| compound | symmetry | method | static relative permittivity |
|---|---|---|---|
| monoclinic Mg₂NbO₆Sb | P2₁/c | ML-PBEsol | 42.2 |